ML estimates for possibly hypothetical materials (not calculations):

[ML-r2SCAN+rVV10 with HSE06 band edges] cubic C (110)/orthorhombic SrH₂ (100) heterojunction: ΔEv (film relative to the substrate) = 0.90 eV
[ML-DFT (r2SCAN)] AgTaO₂ (P6₃/mmc, hexagonal): static relative permittivity = 16.1
[ML-DFT (r2SCAN)] FrH2AsO4 (Cmcm): static relative permittivity = 6.35
[ML-DFT (r2SCAN)] amorphous Cr81Mg13Si6 oxide (remark: a learned potential made the glass): low-frequency dielectric constant = 9.8
[ML-r2SCAN+U] CrVWO7 (P-1), (11-1) surface: VBM depth below vacuum = 7.20 eV
[ML-r2SCAN+rVV10] amorphous Zr₀.₅₁La₀.₂₇Hf₀.₂₂O₁.₈₆₅ (remark: a learned potential made the glass): dens. = 6.54 g/cm^3
[ML-DFT (r2SCAN)] MnNbNi₂Ge (Pm, monoclinic): electrical resistivity at 300 K = 92 uOhm cm
[ML-DFT (r2SCAN)] Sr3Ca2In2Ag6 (C2/m): bulk elastic modulus = 39.0 GPa
[ML-DFT (r2SCAN)] YRh₃Ge₂ (P6/mmm, hexagonal): shear modulus = 92 GPa
[ML-r2SCAN+rVV10] Tl (101̄0)/single-layer h-BN junction: unrelaxed work of separation W_sep = 0.26 J/m^2
[ML-HSE06 + SOC] SiGe (34.375% Ge)/Ge, pseudomorphic on Si₀.₁₅₆₂₅Ge₀.₈₄₃₇₅(001) (remark: this method failed a lab check): ΔEv (first layer relative to the second layer) = -0.43 eV
[an ML model of the study of a defect (r2SCAN+rVV10, against HSE06's band edges)] Cd₂ZnTe₃ (Cc, monoclinic), Mn on the Cd site (Mn_Cd) (remark: further charges may be stable): formation energy of the defect with the Fermi level at mid-gap, under growth conditions that favour it = -0.02 eV
[ML-r2SCAN+rVV10] Rb₃Ce₂YS₆ (C2/m, monoclinic): predicted VBM–CBM gap = 0.81 eV
[ML-hybrid DFT (HSE06)] Ba₂US₆ (#137), U-on-S antisite (remark: further charges may be stable): E(0/+1) - E_VBM = 1.42 eV
[ML-DFT (r2SCAN)] MgZr₃N₄ (Pm3̄m, cubic), (211) face: surface energy per unit area = 2.13 J/m^2
[ML-r2SCAN+rVV10] C₅H₇N₃OS (P1̄, triclinic), (101̄) face: surface energy per unit area = 0.17 J/m^2
[ML-DFT (r2SCAN)] Ti12CoAl3 (P4/mmm), (113) surface: workfunction = 4.07 eV
[ML-DFT (r2SCAN)] Ag2ZnGeS4 (Pc), Ge and Zn on each other's sites, charge: 0: energy required to interchange two atoms on nearby lattice sites = 1.30 eV
[ML-DFT (r2SCAN)] half-Heusler ZrNiSb: shear modulus = 58 GPa
[ML-r2SCAN+rVV10] GeMoSe₅ (P2₁/c, monoclinic) (remark: without LO-TO splitting): highest phonon wavenumber at q = 0 (without LO–TO splitting) = 340 cm⁻¹
[ML-DFT (r2SCAN)] Ca4TiSi3O12 (R-3): shear modulus = 61 GPa
[ML-DFT (r2SCAN)] TbCrSi (P4/nmm, tetragonal), (103) face: surface energy per unit area = 1.55 J/m^2
[ML-DFT (r2SCAN)] PdCu3 on AlGaN2(0001): interface energy per unit area = 1.48 J/m^2
[ML-r2SCAN+rVV10] Ir(111) on LiF(001) (rock salt structure) (remark: this method failed a lab check): work of separation W_sep = 0.42 J/m^2
[ML-r2SCAN+rVV10 with HSE06 band edges] B₂₇-TiB (001) on tetragonal Ba₄Sb₂O (001) (remark: this method failed a lab check): n-SBH = 0.01 eV
[ML-r2SCAN+rVV10] bilayer of Ta₂MoS₆ (remark: this method failed a lab check): ideal work of separation = 0.368 J/m^2
[ML-DFT (r2SCAN)] Rh₅Ta₄Cu (P4/mmm, tetragonal): ΔEf = -0.45 eV per atom
[ML-DFT (r2SCAN)] SrMg₃ZnTe₅ (P6₃/m, hexagonal): shear modulus = 14.8 GPa
[ML-DFT (r2SCAN)] amorphous Si₀.₅Al₀.₂₉Zn₀.₂₁O₁.₆₄₅ (remark: a learned potential made the glass): low-frequency dielectric constant = 6.31
[ML-r2SCAN with HSE06's shift] amorphous Sc₀.₀₈Se₀.₉₂ (remark: a learned potential made the glass; this method failed a lab check): predicted band gap energy by the Tauc method = 1.45 eV
[ML-DFT (r2SCAN)] La6Zr9V9S11Cl18 (Pn-3): bulk elastic modulus = 55 GPa
[ML-DFT (r2SCAN)] ZrIr₂ deposited on AlGaAs₂ (110): interface energy per unit area = 0.76 J/m^2